Estimated by a model fitted to DFT

Crystal, Symmetry, Case, Theory, Remark, Result
wurtzite AlN, P63mc, Ca on Al's site next to interstitial O, ML-estimated HSE06, shallow levels aren't counted, (1-/3-) CTL below the CBM 1.96 eV
HfO2, Pca2_1, Ti on the Hf site complexed with Lu on the Hf site (TiHf–LuHf), ML-estimated HSE06, shallow levels aren't counted, (2-/3-) CTL above the VBM 5.37 eV
quartz (SiO2), P3_221, interstitial Na atom complexed with As on the Si site (Na_i–As_Si), estimated HSE06, -, complex binding energy (positive if bound) for neutral pair from neutral constituents 4.71 eV
wurtzite GaN, -, interstitial H atom complexed with Hf on the Ga site (H_i–Hf_Ga), ML-predicted HSE06, -, complex binding energy (positive if bound) for E_F at midgap -0.27 eV
4H-SiC, P63mc, N on C's site next to interstitial Fe, ML-estimated HSE06, -, complex binding energy (positive if bound) for N_C^{1+} + Fe_i^{0} ⇌ (N_C–Fe_i)^{1+} 0.2 eV
corundum Al2O3, R-3c, "diffusion of interstitial C, q=0", ML-HSE06, -, migration barrier 2.56 eV
beta-Ga2O3, -, interstitial Be atom complexed with P on the Ga site (Be_i–P_Ga), ML-estimated HSE06, -, complex binding energy (positive if bound) for P_Ga^{2+} + Be_i^{2+} ⇌ (P_Ga–Be_i)^{4+} -0.97 eV